Estimated by a model fitted to DFT

Calculations on the iron platinum (100) (P4/mmm)/Cs2P3 (001) (Fmmm) interface with ML-predicted r2SCAN+rVV10 (remark: this method failed a lab check: work of separation) yield an ideal work of separation (W_sep) of 0.43 J m-2. Calculations on a film of magnesium (0001) on indium tantalate (010) with ML-predicted r2SCAN+rVV10 (remark: this method failed a lab check: a work of adhesion's change between two substrates) yield a separation work of 1.83 J m-2.